Estimated by a model fitted to DFT

Task: estimate the ML-r2SCAN+rVV10 result for cubic NbRh3(111) on a hexagonal LiPd(0001) substrate.
Answer: work of separation 3.73 J/m²

Q: What does ML-r2SCAN+rVV10 give for tetragonal Ta2B(001) on a tetragonal MnPd(001) substrate?
A: The work of separation is 4.87 J/m².

Task: estimate the ML-r2SCAN+rVV10 result for orthorhombic YScO3(001) on a tetragonal AlInAs2(100) [zincblende (110)] substrate.
Answer: work of separation 1.99 J/m²

Q: What does ML-r2SCAN+rVV10 give for Fm-3m NbC(100) on I4/mmm Ba2ZrO4(001) (remark: this method failed a lab check: work of separation)?
A: The work of separation is 0.75 J/m².

Task: estimate the ML-r2SCAN+rVV10 result for cubic MgPd(110) on a tetragonal Ga2Te5(100) substrate (remark: this method failed a lab check: work of separation).
Answer: work of separation 1.2 J/m²

Q: What does ML-r2SCAN+rVV10 give for W(100) [Im-3m] on a cubic MgPd(100) substrate?
A: The work of separation is 5.15 J/m².

Task: estimate the ML-r2SCAN+rVV10 result for hexagonal ZrB2(0001) on a tetragonal BiOCl(001) substrate (remark: this method failed a lab check: work of separation).
Answer: work of separation 1.61 J/m²

Q: What does ML-r2SCAN+rVV10 give for cubic ZnSe(100) on a trigonal CaCd2Sb2(0001) substrate?
A: The work of separation is 0.67 J/m².

Task: estimate the ML-r2SCAN+rVV10 result for hexagonal SrPd5(10-10) on a monoclinic ZnV2O6(10-1) substrate (remark: this method failed a lab check: work of separation).
Answer: work of separation 1.49 J/m²

Task: estimate the ML-r2SCAN+rVV10 result for tetragonal CuAl2(211) on a tetragonal CdZnTe2(100) [zincblende (110)] substrate (remark: this method failed a lab check: work of separation).
Answer: work of separation 0.81 J/m²

Task: estimate the ML-r2SCAN+rVV10 result for tetragonal FePt(100) on an orthorhombic BaAg2(011) substrate.
Answer: work of separation 2 J/m²

Q: What does ML-r2SCAN+rVV10 give for tetragonal Zr5Te4(110) on a cubic ZrC(100) substrate?
A: The work of separation is 1.21 J/m².

Q: What does ML-r2SCAN+rVV10 give for rhombohedral RbTmO2(0001) on a tetragonal BaZrN2(001) substrate?
A: The work of separation is 0.36 J/m².

Task: estimate the ML-r2SCAN+rVV10 result for cubic VTc(110) on a cubic NdZn(100) substrate.
Answer: work of separation 3.39 J/m²

Q: What does ML-r2SCAN+rVV10 give for trigonal Ta2C(0001) on a cubic YB6(110) substrate?
A: The work of separation is 4.29 J/m².

Task: estimate the ML-r2SCAN+rVV10 result for P63/mmc Co(0001) on Pm-3m ScPt3(111).
Answer: work of separation 3.79 J/m²

Q: What does ML-r2SCAN+rVV10 give for Pnnm OsP2(010) on R-3 MgTiO3(0001)?
A: The work of separation is 0.46 J/m².

Q: What does ML-r2SCAN+rVV10 give for rhombohedral PtCoO2(01-12) on a hexagonal NbN(10-11) substrate?
A: The work of separation is 3.64 J/m².

Task: estimate the ML-r2SCAN+rVV10 result for tetragonal Gd2BiO2(001) on a cubic HfRu(100) substrate.
Answer: work of separation 3.45 J/m²

Q: What does ML-r2SCAN+rVV10 give for the Ce(111)–CrB-type VB(111) interface (remark: this method has passed no lab check, and failed one on pairs that react)?
A: The work of separation is 3.33 J/m².

Q: What does ML-r2SCAN+rVV10 give for cubic Pt(100) on a tetragonal TaO2(110) substrate?
A: The work of separation is 2.36 J/m².

Q: What does ML-r2SCAN+rVV10 give for P63/mmc Ru(10-10) on P-3m1 CaCd2P2(10-11) (remark: this method failed a lab check: work of separation)?
A: The work of separation is 2.39 J/m².

Q: What does ML-r2SCAN+rVV10 give for tetragonal IrO2(110) on a trigonal SrMg2N2(10-11) substrate (remark: this method failed a lab check: work of separation)?
A: The work of separation is 1.81 J/m².

Q: What does ML-r2SCAN+rVV10 give for cubic TaN(100) on a hexagonal Mg(10-11) substrate?
A: The work of separation is 1.89 J/m².

Q: What does ML-r2SCAN+rVV10 give for rhombohedral SrCeN2(10-14) on a tetragonal BaO2(001) substrate?
A: The work of separation is 1.42 J/m².

Q: What does ML-r2SCAN+rVV10 give for Cmcm YGe3(001) on P63/mmc Re(10-10)?
A: The work of separation is 3.31 J/m².

Q: What does ML-r2SCAN+rVV10 give for orthorhombic Sr2Nb2O7(010) on an orthorhombic CuSbS2(001) substrate?
A: The work of separation is 0.34 J/m².

Task: estimate the ML-r2SCAN+rVV10 result for P21/c Pd7Se2(10-1) on Fm-3m K2S(110) (remark: this method failed a lab check: work of separation).
Answer: work of separation 1.09 J/m²

Task: estimate the ML-r2SCAN+rVV10 result for cubic Cu(100) on a cubic CuCl(111)A substrate (remark: this method failed a lab check: work of separation).
Answer: work of separation 0.57 J/m²

Q: What does ML-r2SCAN+rVV10 give for hexagonal AlB2(0001) on a TaN(10-11) [P-62m] substrate?
A: The work of separation is 2.88 J/m².

Task: estimate the ML-r2SCAN+rVV10 result for Fddd TiSi2(111) on R-3m RbSmS2(11-20) (remark: this method failed a lab check: work of separation).
Answer: work of separation 0.84 J/m²

Task: estimate the ML-r2SCAN+rVV10 result for cubic Ni(110) on a tetragonal Nb5Ge3(110) substrate.
Answer: work of separation 4.84 J/m²